# Learned estimates of DFT results

Q: What does ML-r²SCAN+rVV10 give for ZrW2O8 (space group P-3m1)?
A: The hole effective mass is 3.9 m_e.

Task: estimate the ML-HSE06 hybrid DFT result for Al0.59Si0.29Ti0.12O1.705 glass (remark: a learned potential made the glass).
Answer: predicted electronic band gap taking tail states into account 4.50 eV

Task: estimate the ML-RPBE result for the (110) surface of W3Cr (space group Fm-3m).
Answer: E_ads(H) from RPBE -0.70 eV

Q: What does ML-r²SCAN+rVV10 with HSE06 band edges give for LaAlO3(110) [Pm-3m] on InN(10-10) [P6_3mc]?
A: The VBO (film relative to the substrate) is -1.75 eV.

Task: estimate the ML-r²SCAN+D3 result for As35Se65 glass (remark: a learned potential made the glass).
Answer: per-atom formation energy -0.01 eV per atom

Task: estimate the ML-HSE06 + SOC result for the InGaAs (In fraction 0.5)/In0.125Ga0.875P0.75Sb0.25 heterojunction grown on GaAs(001) (remark: this method failed a lab check).
Answer: CBO (second layer relative to the first layer) 0.68 eV

Task: estimate the ML-r²SCAN+rVV10 result for a (001)-oriented ReS2F3 surface (space group Cmce, #64).
Answer: E_vac − E_VBM 7.12 eV

Q: What does ML-r2SCAN meta-GGA give for LiSi4Se8 (space group R-3m)?
A: The E_form is -0.52 eV per atom.